Estimated by a model fitted to DFT

Within ML-HSE06, interstitial C beside Zn in place of one Al atom in theta-Al2O3 is found to have an energy lowering upon pairing, Zn_Al(-1) + C_i(0) → Zn_Al–C_i(-1) of 0.31 eV. Within ML-estimated HSE06, a single Sr atom replacing Hf paired with the K_i defect at nearest-neighbour distance in monoclinic HfO2 (space group P21/c) is found to have a binding energy (positive if they attract) (Sr_Hf(-2) + K_i(+1) → Sr_Hf–K_i(-1)) of 0.72 eV. Arsenic in place of one silicon atom next to an extra, interstitial chromium atom in Si-I was studied in ML-predicted HSE06, where its fixed-charge binding energy for As_Si(+1) + Cr_i(0) → As_Si–Cr_i(+1) equals 0.11 eV. The As_N-Mo_Ga complex in hexagonal GaN was studied in surrogate HSE06 (remark: shallow levels aren't counted), where its ε(+2/+1) − E_V equals 1.51 eV.